Estimated by a model fitted to DFT

Formula; Functional; Remark; Result
Ti-terminated Ti2AlN(0001) covered by Al(111); ML-r2SCAN+rVV10; this method has passed no lab check, and failed one on pairs that react; interface separation energy 4 J m⁻²
ScSi(111) on a TaRu(101) substrate; ML-r2SCAN+rVV10; -; work of separation per unit area 3.4 J m⁻²
TiAlN2(001) [rock salt (100)] on a Ba2In2O5(100) substrate; ML-r2SCAN+rVV10; this method failed a lab check: work of separation; work of separation per unit area 2.6 J m⁻²
ZnO(10-10) on a CuBSe2(110) substrate; ML-r2SCAN+rVV10; -; work of separation per unit area 0.7 J m⁻²
Co2MnSi(110) on an Y2BiO2(101) substrate; ML-r2SCAN+rVV10; -; work of separation per unit area 1.5 J m⁻²
NaN3(01-12) on a SnO2(101) substrate; ML-r2SCAN+rVV10; -; work of separation per unit area 0.7 J m⁻²
Pm-3m TmMg(110) on I-42d CaGeN2(110); ML-r2SCAN+rVV10; this method failed a lab check: work of separation; work of separation per unit area 2.4 J m⁻²
BiInO3(010) on a Li2AgSb(110) substrate; ML-r2SCAN+rVV10; -; work of separation per unit area 0.9 J m⁻²
BaAg2(011) on a ThSe(100) substrate; ML-r2SCAN+rVV10; -; work of separation per unit area 0.8 J m⁻²
Ni3P(110) on a NdTe(100) substrate; ML-r2SCAN+rVV10; -; work of separation per unit area 1.8 J m⁻²
R-3m PdCoO2(01-15) on Fm-3m Ni(111); ML-r2SCAN+rVV10; -; work of separation per unit area 2.4 J m⁻²
Nb5N6(0001) on a TiTc(100) substrate; ML-r2SCAN+rVV10; -; work of separation per unit area 2.8 J m⁻²
NiGe(101) on a CrO2(110) substrate; ML-r2SCAN+rVV10; -; work of separation per unit area 1.5 J m⁻²
Bi2SiO5(110) on a BaO(100) substrate; ML-r2SCAN+rVV10; -; work of separation per unit area 0.7 J m⁻²
CsICl2(11-20) on a V2MoO8(010) substrate; ML-r2SCAN+rVV10; -; work of separation per unit area 0.4 J m⁻²
ZrW2(100) on a Ti6Ge5(010) substrate; ML-r2SCAN+rVV10; -; work of separation per unit area 4 J m⁻²
Co2MnGa(100) on a Sc2C(0001) substrate; ML-r2SCAN+rVV10; -; work of separation per unit area 3.8 J m⁻²
R3m GeTe(11-20) on I-42d AgInSe2(110); ML-r2SCAN+rVV10; -; work of separation per unit area 0.7 J m⁻²
TiRu(110) on a Ru(10-10) substrate; ML-r2SCAN+rVV10; -; work of separation per unit area 5.3 J m⁻²
Ca(111) on a WN(10-10) substrate; ML-r2SCAN+rVV10; -; work of separation per unit area 2.4 J m⁻²
Pm-3m AuZn(110) on P-6m2 NbN(10-11); ML-r2SCAN+rVV10; -; work of separation per unit area 3 J m⁻²
Nb5N6(10-12) on a W2C(010) substrate; ML-r2SCAN+rVV10; -; work of separation per unit area 3.6 J m⁻²
KI(100) on a SrZn2P2(0001) substrate; ML-r2SCAN+rVV10; -; work of separation per unit area 0.4 J m⁻²
Al(111) on a ThRh3(100) substrate; ML-r2SCAN+rVV10; -; work of separation per unit area 5.5 J m⁻²